Surrogate-model predictions for known or invented materials.

With ML-r2SCAN+rVV10, we obtain for ScRbS₂ (R3̄m) a Debye temperature from the mean lattice vibrational frequency of 355 K.